This document contains no calculations or measurements, only machine-learned estimates of what each named method would give. Some random noise has been added.

According to ML-r2SCAN, the dopant segregation energy (best interface site relative to the semiconductor interior, negative if the interface is preferred) for the indium-on-Si substitution at the buried interface of ScRh3 (relaxed from COD 2310176)-covered Si(100) (remark: an idealized interface) equals -1.2 eV.
Based on ML-HSE06, the pairing energy (neutral defects, energy cost of separating the pair) for F on As's site next to Nb on Ga's site in zinc-blende GaAs (F-43m) is estimated at 1.27 eV.
The ML-HSE06 number for the binding energy (positive if bound) for neutral pair from neutral constituents of Au at a substitutional site complexed with Zr at a substitutional site in diamond cubic silicon (#227) is about 0.7 eV.
The value we adopt for the ML-r2SCAN solute segregation energy (energy with the dopant at its preferred interface site less that with it in the semiconductor) of one tin atom in place of a host Si atom at the PdGe/Si(100) interface (remark: an idealized interface) is about -0.7 eV.
In this work, the bulk-to-interface transfer energy (dopant energy at the best interface site minus that in the semiconductor) for interstitial copper where a-Al0.6Ti0.4O1.7 meets Si(100) (remark: an idealized interface; a learned potential made the glass) at the ML-r2SCAN level is -0.08 eV.
Using ML-r2SCAN, we find that the separation energy per unit area (after relaxation, impurity kept on the side that minimizes the energy) for an interface holding oxygen impurities at 2.5e14 cm⁻² between W(110) and WC-terminated W2C(110) (remark: not checked against measurements) is 3.5 J m⁻².
System: the Au(001)/IrO2(100) stack with a sheet density of 9.4e14 titanium atoms per cm² between the layers (remark: not checked against measurements); functional: ML-r2SCAN; relaxed film-substrate work of separation: about 0.94 J m⁻².
If ML-HSE06 is used for a Li substitutional on Al paired with Ni at an interstitial site in theta-Al2O3, the resulting binding energy (positive if they attract) (between neutral defects) is 6.6 eV.
Estimated total complex binding energy (summed formation energies of the neutral constituents minus that of the neutral cluster) for a monovacancy with two Be and two Zn substituted in its first shell in Si (ML-HSE06): about 6.2 eV.
Next is selenium on a host lattice site at an interface site in the ScGe (CrB type)/Si(100) stack (remark: an idealized interface), where ML-r2SCAN puts the interface segregation energy (referenced to the dopant inside the semiconductor, negative if the best interface site attracts it) at -3.9 eV.
In the ML-r2SCAN description of a single magnesium atom replacing Ge placed at the AuZn-on-Ge(100) interface (remark: an idealized interface), the best-site segregation energy (interface minus semiconductor interior) is -2.1 eV.
For the separation energy per unit area (after relaxation, impurity kept on the side that minimizes the energy) for TiN(001) on VB(111) with chlorine at a coverage of 0.42 ML trapped beneath the film (remark: not checked against measurements), the ML-r2SCAN value is 0.41 J m⁻².
